crystal, theory, interface energy E_int [J/m²]
"Pt2Ga3 on Si(110), with segregated O", ML-DFT (r2SCAN), -0.48
BeTe (001)–BeCo interface, ML-DFT (r2SCAN), 1.32
c-BN (110)–HfIr3 interface, ML-DFT (r2SCAN), 3.71
AlGaAs2 (110)–ScNiGa2 interface, ML-DFT (r2SCAN), 0.62
CdS (0001)–LaPd5 interface, ML-DFT (r2SCAN), -0.47
AlGaN2 (000-1)–TiNi interface, ML-DFT (r2SCAN), -0.76
CdZnTe2 (001)–CoSi interface, ML-DFT (r2SCAN), 1.83
Cd2SeTe (001)–VSi2 interface, ML-DFT (r2SCAN), 1.62
BP (110)–NiGe interface, ML-DFT (r2SCAN), 1.74
3C-SiC (001)–BePd interface, ML-DFT (r2SCAN), 1.37
AuAl2 on InAs(001), ML-DFT (r2SCAN), 0.76
4H-SiC (000-1)–PtBi2 interface, ML-DFT (r2SCAN), 1.22